These calculated values have been blurred a little, so none is exact.

At the approximate r2SCAN+rVV10 with HSE06 band edges level, the electron barrier from the lower sheet into the upper for WS2 on MgPSe3 is about -0.19 eV.
In the approximate r2SCAN+rVV10 with HSE06 band edges description of PtTeSe on GaS, the electron barrier from the lower sheet into the upper is about -1.56 eV.
Approximate r2SCAN+rVV10 with HSE06 band edges predicts the electron barrier from the lower sheet into the upper for the WSeTe/BiTeI vdW heterojunction (remark: unreliable, as it has next to no gap) to be about 1.7 eV.
Entry for InSe on WTeSe: approximate r2SCAN+rVV10 with HSE06 band edges electron barrier from the lower sheet into the upper = about -0.56 eV.
For the In2Se3-tet/Mo0.5W0.5Te2 vdW heterojunction, we find the approximate r2SCAN+rVV10 with HSE06 band edges electron barrier from the lower sheet into the upper to be about -0.12 eV.
For the antimonene/SnS2 vdW heterojunction (remark: unreliable, as it has next to no gap), approximate r2SCAN+rVV10 with HSE06 band edges gives the electron barrier from the lower sheet into the upper as about 1.38 eV.
Note on InSe on GaSe: electron barrier from the lower sheet into the upper with approximate r2SCAN+rVV10 with HSE06 band edges is -1.11 eV.
Applied to the Bi2Se3/PtSe2 vdW heterojunction, approximate r2SCAN+rVV10 with HSE06 band edges gives the electron barrier from the lower sheet into the upper as about -1.25 eV.
With exchange and correlation described by approximate r2SCAN+rVV10 with HSE06 band edges, the electron barrier from the lower sheet into the upper for the PtS2/HfSeS vdW heterojunction is about 0.20 eV.
The table lists the approximate r2SCAN+rVV10 with HSE06 band edges electron barrier from the lower sheet into the upper for the MoO3/MoSe2 vdW heterojunction (remark: unreliable, as it has next to no gap) as about -1.80 eV.
The entry for PdS2 on BiTeI records the approximate r2SCAN+rVV10 with HSE06 band edges electron barrier from the lower sheet into the upper as about 1.13 eV.
